| Formula | Symmetry | Method | Result |
|---|---|---|---|
| BeZnSO | Fddd, no. 70 | ML-DFT-HSE06 | linear birefringence 0.106 |
| InAlMoO6 | P42nm, no. 102 | ML-DFT-r2SCAN | splitting of the top two valence bands 0.344 eV |
| Sc2VP4Ru4 | P4/mmm, no. 123 | ML-DFT-r2SCAN | R(650 nm) 52.2 % |
| Nd2(SO3)(SO4) | Cm | ML-DFT-r2SCAN | sub-gap reflectivity R 0.086 |
| Ra6Ca6Mg(CO3)13 | P1 | ML-r²SCAN shifted to the HSE06 gap | optical absorption edge at 1 μm⁻¹ (direct transitions only) 7.07 eV |
| La28AlVSn2 | P31m, no. 157 | ML-DFT-r2SCAN | position of the lowest plasmon resonance 10.4 eV |
| LuAu | Pm-3m, no. 221 | ML-DFT-r2SCAN | elastic modulus 104 GPa |
| Ba4Ta2O9 (0001) with a barium fluoride (111) overlayer | - | ML-r²SCAN+rVV10 with HSE06 band edges | E_c(film) - E_c(substrate) -0.54 eV |